Estimates for ideal, clean interfaces

[ML-r²SCAN+rVV10] HfMo₂(111)/PtCoO₂(0001) junction: interfacial work of separation = 6.97 J/m²
[ML-r²SCAN+rVV10] hexagonal La(0001)/Ag(111) junction: interfacial work of separation = 2.06 J/m²
[ML-r²SCAN+rVV10] Pb₂O₃(10-1)/InGaO₃(0001) junction: interfacial work of separation = 1.21 J/m²
[ML-r²SCAN+rVV10] CoB(210)/CaH₂(011) junction (remark: this method failed a lab check: work of separation): interfacial work of separation = 1.7 J/m²
[ML-r²SCAN+rVV10] tetragonal MoO₂(100)/Pd₄S(110) junction: interfacial work of separation = 1.43 J/m²
[ML-r²SCAN+rVV10] TaB₂(10-11)/BaGeO₃(001) junction (remark: this method failed a lab check: work of separation): interfacial work of separation = 0.8 J/m²
[ML-r²SCAN+rVV10] Pnma ZrGe(001) on P63mc GaN(10-10) (remark: this method failed a lab check: work of separation): interfacial work of separation = 1.82 J/m²
[ML-r²SCAN+rVV10] CoPt(001)/FeAs₂(101) junction (remark: this method failed a lab check: work of separation): interfacial work of separation = 3.37 J/m²